NbNi3 on InAs(110) was studied in ML-r2SCAN with HSE06 band edges (remark: this method failed a lab check), where its barrier height Φ_Bn equals -0.47 eV.
RuB2 on AlN(10-10) was studied in ML-r2SCAN with HSE06 band edges (remark: this method failed a lab check), where its barrier height Φ_Bn equals 2.25 eV.
ZrCu5 on GaAs(001) was studied in ML-r2SCAN with HSE06 band edges (remark: this method failed a lab check), where its barrier height Φ_Bn equals 0.47 eV.
Within ML-r2SCAN with HSE06 band edges, the ruthenium aluminide/silicon(001) contact (remark: this method failed a lab check) is found to have a barrier height Φ_Bn of 0.63 eV.
Within ML-r2SCAN with HSE06 band edges, the MgAu/gallium nitride (000-1) contact (remark: this method failed a lab check) is found to have a barrier height Φ_Bn of 1.06 eV.
W5Si3 on Si(001), with segregated Ga was studied in ML-r2SCAN with HSE06 band edges (remark: this method failed a lab check), where its barrier height Φ_Bn equals 0.61 eV.
Within ML-r2SCAN with HSE06 band edges, the titanium monoselenide/silicon(001) contact, with Ir segregated at the interface (remark: this method failed a lab check) is found to have a barrier height Φ_Bn of 0.56 eV.
the HfNi2Ga/beryllium telluride (110) contact was studied in ML-r2SCAN with HSE06 band edges (remark: this method failed a lab check), where its barrier height Φ_Bn equals 1.71 eV.
Within ML-r2SCAN with HSE06 band edges, the NbCr2/aluminum nitride (10-10) contact (remark: this method failed a lab check) is found to have a barrier height Φ_Bn of 2.50 eV.
Within ML-r2SCAN with HSE06 band edges, the Ti3Rh5/InGaP2(001) contact (remark: this method failed a lab check) is found to have a barrier height Φ_Bn of 0.78 eV.
the niobium dihydride/InAlAs2(110) contact was studied in ML-r2SCAN with HSE06 band edges (remark: this method failed a lab check), where its barrier height Φ_Bn equals 0.39 eV.
Pt2Ga3 on β-Ga2O3(-201) was studied in ML-r2SCAN with HSE06 band edges (remark: this method failed a lab check), where its barrier height Φ_Bn equals 0.58 eV.